Estimated by a model fitted to DFT

1. cubic ZrB$_{12}$(111) on top of monoclinic MnPS$_{3}$(001): ML-estimated r²SCAN+rVV10 (remark: this method failed a lab check: work of separation) interface separation energy 0.96 J m⁻²
2. orthorhombic Ru$_{4}$Si$_{3}$(001) on top of trigonal SrZn$_{2}$P$_{2}$(10$\bar{1}$1): ML-estimated r²SCAN+rVV10 (remark: this method failed a lab check: work of separation) interface separation energy 1.73 J m⁻²